formula, symmetry, functional, remark, result
cubic sodium chloride (100) on MoSi2-type OsAl2(001), -, ML-r²SCAN+rVV10 with HSE06 band edges, -, valence offset (film less substrate) -4.85 eV
tetragonal MoRu4, I4/m, ML-r2SCAN, -, energy of formation 0.04 eV/atom
Y2Mg3N4, P21/m, ML-r2SCAN, -, estimated band gap 1.76 eV
"I4/mmm Pa(110) on F-43m NbFeSb(100), fit 3", -, ML-r²SCAN+rVV10, this method failed a lab check, work of separation 3.32 J/m²